- La2Zr10AsO8 (P-1): ML-r²SCAN predicted band gap Eg 0.0 eV